Machine-learning estimates, not calculations

Task: estimate the ML-HSE06 result for a Si atom occupying an Al site paired with a Cu interstitial in α-Al2O3 (R-3c).
Answer: binding energy (positive if they attract) (Fermi level at the valence band's top) -1.03 eV

Task: estimate the estimated HSE06 result for a complex of C in place of one Si atom and Mg substituting for Si in beta-Si3N4.
Answer: charge-conserving binding energy for C_Si(0) + Mg_Si(-1) → C_Si–Mg_Si(-1) 1.2 eV

Q: What does estimated HSE06 give for a Ga atom occupying a Si site beside C replacing a Si atom in SiGe, ordered as zinc blende (the real alloy is random)?
A: The complex binding energy, C_Si(0) + Ga_Si(-1) → C_Si–Ga_Si(-1) is 0.09 eV.

Task: estimate the estimated HSE06 result for an extra Cl atom between lattice sites next to the Cu-on-Al substitution in zinc-blende AlAs (F-43m).
Answer: binding energy associated with Cu_Al(0) + Cl_i(+1) → Cu_Al–Cl_i(+1) 0.63 eV

Q: What does ML-HSE06 give for a complex of one Ba atom in place of a host Zr atom and substitutional W on the Zr site at nearest-neighbour separation in monoclinic ZrO2?
A: The binding energy (positive if they attract) (Ba_Zr(-2) + W_Zr(+1) → Ba_Zr–W_Zr(-1)) is 0.7 eV.

Q: What does ML-estimated HSE06 give for an extra H atom between lattice sites and substitutional Re on the Al site on neighbouring sites in wurtzite AlN?
A: The pair binding energy (Re_Al(+1) + H_i(-1) → Re_Al–H_i(0)) is 1.59 eV.

Q: What does ML-estimated HSE06 give for the nearest-neighbour pair of a single C interstitial and one Al atom in place of a host Sr atom in tetragonal SrTiO3 (I4/mcm)?
A: The reaction energy gain for Al_Sr(+1) + C_i(+2) → Al_Sr–C_i(+3) is 1.4 eV.

Task: estimate the ML-predicted HSE06 result for the 1NN complex of an interstitial Li atom with one Cu atom in an interstitial position in monoclinic HfO2 (P21/c).
Answer: binding energy associated with Cu_i(+1) + Li_i(+1) → Cu_i–Li_i(+2) 0.01 eV